Machine-learning estimates, not calculations

P on Al's site next to interstitial Fe in θ-Al2O3 was studied in ML-estimated HSE06, where its binding energy (positive if they attract) (P_Al(+2) + Fe_i(+2) → P_Al–Fe_i(+4)) equals -1.73 eV.
Within ML-estimated HSE06, a complex of a C atom occupying an O site and Li in place of one Zr atom in monoclinic ZrO2 is found to have a reaction energy gain for C_O(-2) + Li_Zr(-3) → C_O–Li_Zr(-5) of -1.75 eV.